CuMgF₆ (R3̄) | ML-r2SCAN+U | enthalpy of formation -2.2 eV per atom
PbIn2Cl8 (C2/m) | ML-r2SCAN+rVV10 | CBM effective mass 0.8 mₑ